Ba6N3I2F (space group No. 164); ML-r2SCAN+rVV10; energy of the next conduction band above the lowest one 0.18 eV
PtSr8Ge2O14 (space group No. 5); ML-DFT (r2SCAN); energy of the next conduction band above the lowest one 0.28 eV
AgB3P2S2 (space group P-4m2); ML-r2SCAN+rVV10; energy of the next conduction band above the lowest one 0.28 eV
W2TlRb3S8 (space group No. 121); ML-r2SCAN+rVV10; energy of the next conduction band above the lowest one 0.07 eV
LaIClF (space group No. 160); ML-r2SCAN+rVV10; energy of the next conduction band above the lowest one 0.09 eV
Au2BaGeS4 (space group Pmn21); ML-DFT (r2SCAN); energy of the next conduction band above the lowest one 0.61 eV
Cs3Er2Br9 (space group P63/mmc); ML-r2SCAN+rVV10; energy of the next conduction band above the lowest one 0.02 eV
Al4Sm3NdB8O24 (space group No. 2); ML-DFT (r2SCAN); energy of the next conduction band above the lowest one 0.08 eV
CuP3Cl9OF8 (space group No. 35); ML-r2SCAN+rVV10; energy of the next conduction band above the lowest one 0.74 eV
RbCe2P3O12 (space group No. 15); ML-DFT (r2SCAN); energy of the next conduction band above the lowest one 0.00 eV
ordered In0.5Ga1.5O3 (space group No. 176); ML-DFT (r2SCAN); energy of the next conduction band above the lowest one 2.25 eV
Ag3LiS2 (space group R32); ML-DFT (r2SCAN); energy of the next conduction band above the lowest one 1.68 eV